Estimates, from a fitted model

Columns: ML-estimated thermal conductivity k [W/(m K)]; ML-estimated formation energy [eV/atom]; ML-estimated volume per atom [Å³]; ML-estimated linear expansion coefficient [×10⁻⁶ K⁻¹]; ML-estimated Debye temperature Θ_D [kelvin]
Ba0.21Sr0.79F2 = 3.53, -4.2, 16.92, 20, 350
TlBa2(SH)7 = 0.79, -0.79, 19.68, 22, 190
CaK2S2O8 = 1.48, -2.3, 14.26, 24, 380
KAsS2 = 1.51, -0.73, 27.6, 33, 190
LiY0.97Er0.03F4 = 5.3, -4.1, 11.95, 12, 430
SrRe2O5 = 4.42, -2.1, 12.70, 7.3, 360
Zn4CeP12 (Im-3) = 3.56, -0.47, 18.84, 8, 400
Tm2Si2S7 = 1.92, -1.5, 22.4, 8, 280
AgSbTiO = 5.01, -1.2, 16.99, 15, 230
AgH = 3.47, 0.19, 11.25, 25, 230
Hg4Nb2I3 = 1.11, -0.34, 28.0, 21, 120
PtAgSeO6 = 4.48, -0.56, 12.52, 12, 280
PdSi3 = 18.3, -0.19, 16.32, 9, 410
LiY0.3Lu0.7F4 = 3.88, -4.0, 11.70, 14, 370
Al5Sm3O12 = 8.3, -3.6, 11.13, 7.4, 640
Pb2RbCl5 = 0.472, -1.5, 28.5, 34, 150
PbK4Cl6 (R-3c) = 0.67, -1.9, 30.3, 36, 180
HfCoAs (F-43m) = 10.3, -0.9, 15.66, 9, 370
Ag3Bi2Br9 = 0.240, -0.64, 30.3, 26, 120
Fe3In = 13.5, 0.05, 14.01, 14, 290
DyYErLuGe4O14 = 2.83, -2.9, 13.30, 4.0, 430
KTmW2O8 = 2.91, -2.7, 12.95, 10, 310
NdTl9Se6 = 0.418, -0.61, 29.4, 20, 120
AgVZnO4 = 1.20, -1.8, 12.97, 9, 310